Properties predicted by machine learning for materials that may not exist.

Calculations on MgCl2 (0001) on a perovskite CaSnO3 (010) substrate with ML-r²SCAN+rVV10 with HSE06 band edges yield a valence band offset Ev(MgCl2) − Ev(CaSnO3) of -2.1 eV.

With ML-DFT-r2SCAN, we obtain for the (110) surface plane of calcium iridium oxide Ca2IrO4 (space group Pbam) (from the bulk band edges) a valence band maximum below the vacuum level of 2.8 eV.

With ML-r²SCAN+rVV10, we obtain for the niobium rhodium nitride Nb3RhN (space group Cmcm) an enthalpy of formation of -0.8 eV per atom.

With ML-r²SCANh, we obtain for the yttrium beryllium oxide Y2Be2O5 (space group C2/c) a clamped-ion dielectric permittivity ε(∞) of 3.7.

Calculations on the AlN (0001)–ScNi2 interface with ML-r²SCAN with HSE06 band edges (remark: this method failed a lab check) yield an n-type Schottky barrier of 3.1 eV.

With ML-r²SCAN+rVV10 with HSE06 band edges, we obtain for Ga (010) in contact with In2O3 (0001) (corundum structure) an n-type Schottky barrier of -0.6 eV.

With ML-r²SCAN+U, we obtain for the neutral Ac vacancy in actinium copper tungsten oxide AcCu7W8O32 (space group C2) (in the actinium-rich limit) a formation enthalpy of 10.3 eV.

Calculations on the interface of HgCdTe (Hg content 62.5%) with Hg0.125Cd0.25Mg0.625Te, pseudomorphic on CdTe(110) with ML-HSE06 + SOC (remark: this method failed a lab check) yield a conduction band offset Ec(Hg0.125Cd0.25Mg0.625Te) − Ec(Hg0.625Cd0.375Te) of 1.1 eV.

With ML-r²SCAN+rVV10 with HSE06 band edges, we obtain for hexagonal NbN (10-10) on top of tetragonal HfO2 (100) (remark: this method failed a lab check) an n-type Schottky barrier of 3.2 eV.

Calculations on a-Ge11Sb18Se71 with ML-r²SCAN+D3 (remark: a learned potential made the glass) yield an estimated band gap excluding tail states of 1.4 eV.

Calculations on As on O's site in SrLaMgTaO6 (space group Pc) with ML-DFT-HSE06 (remark: further charges may be stable) yield an acceptor level (1-/0) above Ev of 3.0 eV.

With ML-r²SCAN+rVV10, we obtain for a-Sn0.36Zn0.26In0.26Ge0.12O1.61 (remark: a learned potential made the glass) a formation energy of -1.7 eV per atom.

With ML-DFT-r2SCAN, we obtain for CsBS3O11 (space group P2_1/c) a static k value of 4.8.

Calculations on CaCo(TeO4)2 (space group R-3) with ML-r²SCAN+U yield an electron band mass of 0.4 m_e.

Calculations on a-Si0.44C0.27N0.18B0.11 (2.341 g/cc) with ML-DFT-r2SCAN (remark: a learned potential made the glass) yield a static dielectric constant of 11.

Calculations on intermetallic K2Ta4Ti3Nb2 (space group C2/m) with ML-DFT-r2SCAN yield an elastic shear modulus of 17 GPa.

Calculations on the interface of SiGe (Ge content 18.75%) with SiGe (Ge content 12.5%), pseudomorphic on Ge(001) with ML-HSE06 + SOC (remark: this method failed a lab check) yield a valence band offset Ev(Si0.8125Ge0.1875) − Ev(Si0.875Ge0.125) of 0.0 eV.

With ML-DFT-r2SCAN, we obtain for a-B18Fe73N9 (remark: a learned potential made the glass) a formation energy of 0.0 eV per atom.

With ML-r²SCAN with HSE06 band edges, we obtain for O-site C in lithium lead oxide Li8PbO6 (space group R-3) (remark: further charges may be stable) a donor level (0/1+) above Ev of 2.8 eV.

With ML-r²SCAN+rVV10, we obtain for the thallium indium oxide Tl3InO3 (space group P2_1/m) an elastic shear modulus of 17 GPa.

Calculations on YNiBi (110) on a VS4 (11-1) substrate with ML-r²SCAN+rVV10 with HSE06 band edges yield a valence band offset Ev(YNiBi) − Ev(VS4) of 0.9 eV.

Calculations on the silver scandium zirconium selenide AgScZr2Se6 (space group P312) with ML-DFT-r2SCAN yield an enthalpy of formation of -1.4 eV per atom.

With ML-DFT-r2SCAN, we obtain for K2Er2As2O (space group Pmn2_1) an electron band mass of 0.4 m_e.

With ML-RPBE, we obtain for the (211) surface plane of copper arsenide Cu3As (space group I-43d) a CH3 adsorption energy (RPBE) of 0.9 eV.